{"compound": "ordered Mg0.25Zn0.75Te", "space_group": "I-42m", "system": "Zn self-interstitial", "method": "ML-hybrid DFT (HSE06)", "remark": "further charges may be stable", "trap level E_t − E_v (+/0) [eV]": 1.56}
{"compound": "Ba2Hf6SiGe4N16", "space_group": "Pmn21", "system": "N vacancy", "method": "ML-hybrid DFT (HSE06)", "remark": "further charges may be stable", "trap level E_t − E_v (+/0) [eV]": 2.93}
{"compound": "LuAlS3", "space_group": "P1", "system": "missing S atom", "method": "ML-DD-RSH-CAM", "remark": "further charges may be stable", "trap level E_t − E_v (+/0) [eV]": 2.67}
{"compound": "cotunnite-type calcium difluoride", "system": "substitutional Be on the Ca site", "method": "ML-hybrid DFT (HSE06)", "remark": "further charges may be stable", "trap level E_t − E_v (+/0) [eV]": 2.17}
{"compound": "Rb2Ta4O11", "space_group": "R-3c", "system": "substitutional W on the Ta site", "method": "ML-DD-RSH-CAM", "remark": "further charges may be stable", "trap level E_t − E_v (+/0) [eV]": 4.19}
{"compound": "BaCO3", "space_group": "Pmmn", "system": "F on O's site", "method": "ML-r2SCAN with HSE06 band edges", "remark": "further charges may be stable", "trap level E_t − E_v (+/0) [eV]": 3.54}
{"compound": "ZnPtS2", "space_group": "R-3", "system": "substitutional O on the S site", "method": "ML-hybrid DFT (HSE06)", "remark": "further charges may be stable", "trap level E_t − E_v (+/0) [eV]": 0.01}
{"compound": "CdIn2GeAs4", "space_group": "I-42m", "system": "substitutional Te on the As site", "method": "ML-r2SCAN+rVV10 with HSE06 band edges", "remark": "further charges may be stable", "trap level E_t − E_v (+/0) [eV]": 0.49}